Surrogate-model predictions

R-3m Y2C(0001) on Pnma SrIn2O4(101) | surrogate r2SCAN+rVV10 (remark: this method failed a lab check: work of separation) | work of separation 2.95 J/m²
F-43m ZnTe(110) on F-43m CuI(100) | surrogate r2SCAN+rVV10 | work of separation 0.23 J/m²
hexagonal TaSi2(0001) deposited on hexagonal WN(0001) | surrogate r2SCAN+rVV10 | work of separation 6.13 J/m²
P4/mmm PdHg(110) on Fm-3m Cs2TeBr6(111) | surrogate r2SCAN+rVV10 (remark: this method failed a lab check: work of separation) | work of separation 0.37 J/m²